Approximate values from a learned model for real and hypothetical materials (not simulated directly)

According to ML-DFT-HSE06, the Co_{Fe} defect in Fe2Sr2O5 (space group Ima2, No. 46) (remark: further charges may be stable) has a charge-state transition level (+1/0) referenced to the VBM of 0.4 eV.
According to ML-DFT-HSE06, W2FeLi2O8 (space group P-1, No. 2) has an ε∞ of 4.3.
According to ML-r2SCAN+rVV10, MgAu2SnS4 (space group P-4) has a bulk modulus K of 28 GPa.
According to ML-r2SCAN+rVV10, Fm-3m CaF2(110) on R-3m KErTe2(0001) (remark: this method failed a lab check) has a work of separation (WoS) of 0.4 J m-2.